# Values estimated by a neural network for possibly hypothetical materials (not simulated directly)

ML-r²SCAN+rVV10 predicts that monolayer α-In2Se3 (octahedral In down) in contact with Sn (100) has an unrelaxed W_sep of 0.46 J m⁻².